Estimates from a network trained on simulations for possibly hypothetical materials (not simulated directly)

With ML-r²SCAN+rVV10, we obtain for amorphous Hf71Al14Si8Ti7 oxide (remark: a learned potential made the glass) a tensile modulus of 141 GPa.
With ML-r2SCAN meta-GGA, we obtain for a-Cu0.36Y0.33Co0.2Zr0.11 (remark: a learned potential made the glass; the modulus is about 15% above a fully relaxed glass's) a tensile modulus of 57 GPa.